Formula, Symmetry, Theory, Remark, Result
"Ga0.375Al0.625As/AlSb0.25As0.75 interface, (001) orientation, at the in-plane lattice constant of GaAs", -, ML-HSE06+SOC, this method failed a lab check, hole barrier from the first layer into the second -0.29 eV
ScZr2Sr15As18, "C2/m, monoclinic", ML-r²SCAN, -, plasma frequency 1.52 eV
In4Rh3Ru(111) slab, "P4/mmm, tetragonal", ML-r²SCAN, -, work function 4.51 eV
S6Sn2Hf, "P-3m1, trigonal", ML-r²SCAN, -, hole mass 1.00 m_e
monoclinic BiVO4 (110)/half-Heusler YNiSb (110) heterostructure, -, ML-r²SCAN+rVV10 with HSE06 band edges, -, valence offset (film less substrate) -2.93 eV
CrTlNdTbS6, "P1, triclinic", ML-r²SCAN+U, without LO-TO splitting, top optical phonon 366 cm⁻¹
Zr3Pb on amorphous HfO2, -, ML-r²SCAN, a learned potential made the glass; this method failed a lab check, effective work function 3.53 eV
SrCu(PO4)F, P212121, ML-r²SCAN+U, -, mean electron mass 16.9 electron masses
monolayer WSe2 on TiS2, -, ML-r²SCAN+rVV10, -, unrelaxed work of separation 0.31 J/m²
monolayer phosphorene on Cd(10-10), -, ML-r²SCAN+rVV10 with HSE06 band edges, this method failed a lab check, electron barrier 0.32 eV
Rh5Fe3V2Ti6Zr4, "C2/c, monoclinic", ML-r²SCAN, -, energy of formation -0.49 eV per atom
Fe2MoN4, R3m, ML-r²SCAN, -, shear modulus 77 GPa